CsCrF₄ (P2₁/c) by ML-r²SCAN+U shifted to the HSE06 gap => Abbe number 68
Na₂TcBr₆ (P3̄m1) by ML-r²SCAN shifted to the HSE06 gap => Abbe number 6.6
C2H13B11RbNO (C2/m) by ML-r²SCAN+rVV10 shifted to the HSE06 gap => Abbe number 39.4
Ba4LuSc2H2AuO10 (Pmm2) by ML-r²SCAN shifted to the HSE06 gap => Abbe number 23.6
C₁₂H₁₁IN₂S (Cc) by ML-r²SCAN shifted to the HSE06 gap => Abbe number 13.5
AgC₄NH₃Br (P1̄) by ML-r²SCAN+rVV10 shifted to the HSE06 gap => Abbe number 16.0
CsKHgSe₂ (Cmme) by ML-r²SCAN+rVV10 shifted to the HSE06 gap => Abbe number 11.3
Cr₂Ag₂I₃Cl₃ (C2/m) by ML-r²SCAN+U+rVV10 shifted to the HSE06 gap => Abbe number 13.4